Machine-learning estimates, not calculations

2H-molybdenum(IV) sulfide, Li(Mo)-Hf(Mo) complex by ML-DFT-HSE06 -> binding energy (positive if they attract) (Hf_Mo(0) + Li_Mo(0) → Hf_Mo–Li_Mo(0)) 0.91 eV
4H-carborundum, defect pair of interstitial vanadium and interstitial Fe by ML-estimated DFT-HSE06 (remark: shallow levels aren't counted) -> transition level above valence band (+1/0) 2.24 eV
wurtzite GaN in P63mc, F on N's site next to Y on Ga's site by ML-estimated DFT-HSE06 -> binding energy (positive if they attract) (between neutral defects) 0.8 eV
bixbyite In2O3 in Ia-3, Br on O's site next to Zn on In's site by surrogate DFT-HSE06 -> binding energy (positive if they attract) (Br_O(+1) + Zn_In(0) → Br_O–Zn_In(+1)) 1.16 eV
θ-aluminium oxide, C(i)-Ga(Al) complex by surrogate DFT-HSE06 -> binding energy (positive if they attract) (Ga_Al(0) + C_i(+2) → Ga_Al–C_i(+2)) 0.08 eV
monoclinic hafnium dioxide, Ca(Hf)-B(Hf) complex by estimated DFT-HSE06 (remark: shallow levels aren't counted) -> transition level above valence band (-1/-3) 1.92 eV
zinc(II) oxide, Cu(i)-Si(Zn) complex by ML-DFT-HSE06 -> binding energy (positive if they attract) (Si_Zn(+2) + Cu_i(+1) → Si_Zn–Cu_i(+3)) -1.01 eV
hafnium zirconate in Pc, No. 7, W(Zr)-P(Hf) complex, long-range-ordered alloy by estimated DFT-HSE06 (remark: shallow levels aren't counted) -> transition level above valence band (-5/-6) 5.46 eV
wurtzite BeO in P63mc, interstitial H next to interstitial N by ML-DFT-HSE06 -> binding energy (positive if they attract) (H_i(+1) + N_i(+2) → H_i–N_i(+3)) -1.17 eV
monoclinic gallia, Te(O)-Al(Ga) complex by estimated DFT-HSE06 -> binding energy (positive if they attract) (Fermi level at mid-gap) -0.03 eV
gallium(III) arsenide, La(Ga)-F(As) complex by estimated DFT-HSE06 -> binding energy (positive if they attract) (Fermi level at the valence band's top) 1.05 eV
diamond cubic Si in Fd-3m, Pd on Si's site next to interstitial O by ML-predicted DFT-HSE06 (remark: shallow levels aren't counted) -> transition level above valence band (0/-1) 0.94 eV
cubic boron monoarsenide in F-43m, No. 216, K(i)-F(As) complex by ML-estimated DFT-HSE06 -> binding energy (positive if they attract) (Fermi level at mid-gap) 1.09 eV
monoclinic zirconium oxide in P21/c, No. 14, B hopping between interstitial positions, q = +1 by ML-DFT-r2SCAN -> migration barrier 1.3 eV
cuprite dicopper oxide, Zn(Cu)-Be(Cu) complex by estimated DFT-HSE06 -> binding energy (positive if they attract) (Be_Cu(0) + Zn_Cu(0) → Be_Cu–Zn_Cu(0)) 0.58 eV
cubic yttrium(III) oxide in Ia-3, No. 206, Ca(Y)-Be(Y) complex by ML-predicted DFT-HSE06 (remark: shallow levels aren't counted) -> transition level above valence band (0/-1) 1.48 eV
h-boron nitride in P63/mmc, No. 194, F(i)-Ga(B) complex by ML-predicted DFT-HSE06 -> binding energy (positive if they attract) (Ga_B(0) + F_i(-1) → Ga_B–F_i(-1)) 0.88 eV
cubic Sc2O3 in Ia-3, Sn on Sc's site next to interstitial Fe by surrogate DFT-HSE06 (remark: shallow levels aren't counted) -> transition level above valence band (0/-1) 4.46 eV
MgO in Fm-3m, Ca on Mg's site next to a vacancy of Mg by surrogate DFT-HSE06 -> binding energy (positive if they attract) (Ca_Mg(0) + v_Mg(-2) → Ca_Mg–v_Mg(-2)) 0.19 eV
carbon in Fd-3m, No. 227, Te(C)-O(C) complex by ML-estimated DFT-HSE06 (remark: shallow levels aren't counted) -> transition level below conduction band (+2/+1) 3.87 eV
zinc blende SiGe in F-43m, No. 216, O(Si)-C(Si) complex, long-range-ordered alloy by ML-estimated DFT-HSE06 -> binding energy (positive if they attract) (C_Si(0) + O_Si(+1) → C_Si–O_Si(+1)) 0.36 eV
aluminium nitride, Hf(Al)-As(Al) complex by surrogate DFT-HSE06 (remark: shallow levels aren't counted) -> transition level above valence band (+1/-1) 4.31 eV
quartz (silicon dioxide) in P3221, No. 154, F(i)-Zn(Si) complex by estimated DFT-HSE06 -> binding energy (positive if they attract) (Zn_Si(-1) + F_i(0) → Zn_Si–F_i(-1)) 1.76 eV
HfSiO4 in I41/amd, In on Si's site next to Nb on Si's site by ML-estimated DFT-HSE06 -> binding energy (positive if they attract) (In_Si(0) + Nb_Si(+1) → In_Si–Nb_Si(+1)) 0.17 eV
indium gallium zinc oxide in P2/m, No. 10, Fe(i)-Al(Ga) complex, long-range-ordered alloy by surrogate DFT-HSE06 -> binding energy (positive if they attract) (Al_Ga(0) + Fe_i(0) → Al_Ga–Fe_i(0)) 0.03 eV
zirconium orthosilicate in I41/amd, No. 141, In(Si)-Al(Zr) complex by ML-estimated DFT-HSE06 (remark: shallow levels aren't counted) -> transition level above valence band (+1/0) 0.3 eV
diamond-cubic Ge in Fd-3m, As on Ge's site next to Fe on Ge's site by estimated DFT-HSE06 -> binding energy (positive if they attract) (between neutral defects) 0.23 eV
β-trisilicon tetranitride, V(N)-Ga(N) complex by ML-estimated DFT-HSE06 (remark: shallow levels aren't counted) -> transition level above valence band (+1/0) 2.29 eV
cassiterite (stannic oxide), Mn(Sn)-F(O) complex by ML-predicted DFT-HSE06 (remark: shallow levels aren't counted) -> transition level above valence band (+3/+2) 0.02 eV
rhombohedral perovskite lanthanum aluminum oxide, Ti(Al)-C(O) complex by surrogate DFT-HSE06 -> binding energy (positive if they attract) (C_O(+6) + Ti_Al(+1) → C_O–Ti_Al(+7)) -0.98 eV